# Machine-learning estimates for real and hypothetical materials (not first-principles results)

With ML-r²SCAN, we obtain for Bi$_{3}$In$_{2}$Ga$_{3}$O$_{12}$ in #230 (remark: without LO-TO splitting) a highest optical phonon frequency at Γ of 709 cm⁻¹.
Calculations on V$_{2}$FeAg$_{2}$BiO$_{9}$ in #181 with ML-r2SCAN+U (remark: without LO-TO splitting) yield a highest optical phonon frequency at Γ of 901 cm⁻¹.
With ML-r2SCAN with HSE06 band edges, we obtain for the nitrogen self-interstitial ($\mathrm{N_{i}}$) in Li$_{7}$N$_{2}$At in #160 (remark: further charges may be stable) an E(0/−) - E$_{VBM}$ of 1.97 eV.
Calculations on W(110) on YOF(0001) (rhombohedral oxyfluoride structure) with ML-r2SCAN+rVV10 with HSE06 band edges yield a Φ$_{Bn}$ of 2.77 eV.
Calculations on the (010) surface plane of La$_{2}$AgSbS$_{6}$ in #14 with ML-r²SCAN yield a surface energy of 0.51 J m⁻².
With ML-r2SCAN on a learned potential's paths, we obtain for zinc diffusion via vacancies in ZnAl$_{2}$O$_{4}$ in #227 (ion charge: 2, path: the easiest) a migration energy barrier of 0.61 eV.
With ML-r²SCAN, we obtain for Ti$_{2}$Sn$_{2}$SeS in #99 a rigidity modulus of 47.5 GPa.
With ML-HSE06, we obtain for CaInGaO$_{4}$ in #63 an optical permittivity ε$_{opt}$ of 3.49.
With ML-r²SCAN, we obtain for BaMgAu$_{2}$ in #166 a B$_{0}$ of 46.6 GPa.
With ML-r2SCAN+rVV10, we obtain for glassy Te-Ge-S (30 at.% Ge and 16 at.% S, balance Te) (remark: a learned potential made the glass) a density of 4.93 g/cm3.
With ML-r2SCAN+rVV10, we obtain for MgCd$_{2}$As$_{2}$ in #137 an average electron effective mass of 0.084 m_e.
Calculations on the (100) surface plane of CaHfScCuSi$_{8}$ in #123 with ML-r²SCAN yield an E$_{vac}$ − E$_{F}$ of 4.10 eV.
Calculations on Mg3(BO3)(OH)3 in P63/m (temperature: 300) with ML-r²SCAN yield a mean κ$_{lat}$ at 300 K with no phonon–isotope scattering (r2SCAN phonon BTE) of 11.5 W/m-K.
With ML-r2SCAN on a learned potential's paths, we obtain for nickel diffusion via vacancies in Ni$_{2}$Ga in #62 (path: the easiest) a migration energy barrier of 0.93 eV.
Calculations on LaNiN in #194 with ML-r²SCAN yield a ρ(300 K) of 39.6 μΩ cm.
Calculations on Ni(001) on YB6(111) (calcium hexaboride structure) with ML-r2SCAN+rVV10 (remark: this method failed a lab check) yield a reversible work per unit area to separate the interface into two free surfaces of 3.33 J m⁻².
Calculations on Ag8Hg4Si4TeS15 in Cm with ML-r2SCANh yield a predicted band gap of 1.53 eV.
With an ML model of a dielectric-dependent hybrid + SOC, we obtain for the PbZrO$_{3}$–Ba$_{0.5}$Pb$_{0.5}$ZrO$_{3}$ heterointerface, strained to LaInO$_{3}$ (001) (remark: this method failed a lab check) a CBO (Ba$_{0.5}$Pb$_{0.5}$ZrO$_{3}$ relative to PbZrO$_{3}$) of 0.59 eV.
With ML-r2SCAN with HSE06 band edges, we obtain for a silicon-for-phosphorus substitution ($\mathrm{Si_{P}}$) in BaGe$_{2}$P$_{2}$ in #105 (in the growth that favours it most) (remark: further charges may be stable) a formation energy for E$_{F}$ in the middle of the band gap of 1.84 eV.
With ML-r2SCAN+rVV10, we obtain for bilayer TaFe2Te2 (remark: this method failed a lab check) an energy per unit area required to separate the layers of 0.370 J m⁻².
Calculations on amorphous Hf60Si33Ti7 oxide with ML-r2SCAN with HSE06's shift (remark: a learned potential made the glass; this method failed a lab check) yield a predicted optical gap E$_{opt}$ from Tauc extrapolation of 4.58 eV.
With ML-r2SCAN+U, we obtain for Cr2MoO3F6 in I4122 a m$_{h}$* of 13.0 m_e.
With ML-HSE06, we obtain for a nitrogen-for-oxygen substitution ($\mathrm{N_{O}}$) in BiPO$_{4}$ in #60 (remark: further charges may be stable) an E(+/0) - E$_{VBM}$ of 0.78 eV.
Calculations on amorphous Al47Sc44Ti9 oxynitride with 12% N with ML-r²SCAN (remark: a learned potential made the glass) yield a predicted band gap including tail states of 2.90 eV.